Estimated by a model fitted to DFT

Within ML-predicted DFT-HSE06, a Be-for-Hf substitution neighboring a K-for-Hf substitution in m-HfO<sub>2</sub> is found to have an E<sub>b</sub> ((Be<sub>Hf</sub>-K<sub>Hf</sub>)<sup>4-</sup> formed from Be<sub>Hf</sub><sup>2-</sup> + K<sub>Hf</sub><sup>2-</sup>, isolated defects minus complex) of 0.84 eV.
Within ML-DFT-HSE06, a Re-for-Al substitution neighboring a vacancy on the Al sublattice in sapphire (Al<sub>2</sub>O<sub>3</sub>) (remark: shallow levels aren't counted) is found to have a (3-/2-) CTL above the VBM of 6.01 eV.
An Al-for-Si substitution neighboring a Ge-for-Si substitution in β-SiC was studied in ML-predicted DFT-HSE06, where its E<sub>b</sub> ((Al<sub>Si</sub>-Ge<sub>Si</sub>)<sup>0</sup> formed from Al<sub>Si</sub><sup>0</sup> + Ge<sub>Si</sub><sup>0</sup>, isolated defects minus complex) equals -0.05 eV.
Vacancy-assisted diffusion of substitutional Re on Si sites in Si (singly positive) was studied in ML-estimated DFT-HSE06, where its migration barrier equals 2.26 eV.
Within ML-estimated DFT-HSE06, an As-for-Ga substitution neighboring Mn at an interstitial site in GaN is found to have an E<sub>b</sub> (p-type limit, E<sub>F</sub> = E<sub>v</sub>, isolated defects minus complex) of -2.33 eV.